Estimates from a network trained on simulations for possibly hypothetical materials (not calculations).

Si6PF3 (space group Cmc21) was studied in ML-HSEsol, where its predicted E<sub>g</sub> equals 1.71 eV.